Surrogate-model predictions

Q: What does ML-estimated HSE give for a complex of a Mn substitutional on Al and a Ge substitutional on Al (Mn_Al–Ge_Al) in w-AlN?
A: The pairing energy ((Ge_Al-Mn_Al)⁰ formed from Ge_Al¹⁺ + Mn_Al¹⁻, positive if bound) is 0.6 eV.